ML-r²SCAN+rVV10 predicts that bilayer CrSbTe4 (remark: this method failed a lab check) has a separation work of 0.364 J m-2.